Estimates, from a fitted model

For each compound: ML-estimated volume per atom [Å³ per atom]; ML-estimated melting temperature T_m [K]; ML-estimated shear modulus [GPa]
AgAs3Cu3H2O12 is 11.5 963 26.8
Ba2Nd2O12W2Zn is 13.6 1719 55
Cs3Cr2BrO7 is 22 954 9.2
Y5Sn2.99Si0.01 is 28 2219 44.6
N2Ta3 is 12.3 2751 163
AsFMn2O4 is 12.5 1483 38.5
Rb3H6C2PO8 is 13.2 655 9.5
RbSmHgTe3 is 36 1140 12.5
HoAl4.2Ga2.8Ag3 is 17.6 1078 46.8
K4SnTe4 is 41 910 6.1
CoH4C6Br2N2 is 14.4 617 8.2
Ga2Na2Se6Si is 26 923 12.4
As2O9W2 is 13.8 977 29.7
CeIn2Pd4 is 18.7 1504 36.9
ClO4SmY2 is 16.5 2210 45.8
CuDyNa3O7S is 13.0 1254 28.7
AuPtS is 19.1 1154 18.6
Cmcm V4NiH4C4N2Cl10 is 17.8 655 10.9
Cd5Mg16Pt10 is 18.0 1276 38.9
Co2Sb2Sm is 19.1 1583 48.6
BrNd3Se8Si2 is 26 1376 22.9
Ba2.8Sr0.2MgP2O9 is 14.1 1747 47.6
MgRh2V (I4/mmm, #139) is 14.3 1669 71
NaAg1.92K0.08P3H2O10 is 12.3 798 17.7